Estimates, from a fitted model

Columns: ML-estimated formation enthalpy [eV/atom]; ML-estimated shear modulus μ [GPa]; ML-estimated melting point T_m [kelvin]
O0.02B0.98 is -0.17 177 2271
NaNbS3 is -1.14 18.2 1075
LiB2 is -0.23 73 1700
Rh2B is -0.26 73 1614
europium orthotantalate is -3.44 75 2200
ErIO is -2.99 25.2 1727
NbP2O6 is -2.51 23.0 996
CCaS3 (R-3c) is -0.98 15.2 962
As2Ca3 is -1.28 24.8 1797
ZnAu2Cl8 is -0.60 6.6 412
LaPS4 is -1.34 18.9 1345
HfFe is -0.29 95 2116
YbMg2H7 is -0.38 35.2 953
Li16VW3N13 is -0.81 46.1 1338
YGa2P4I21 is -0.45 5.5 485
AlMgNi2 is -0.42 56 1559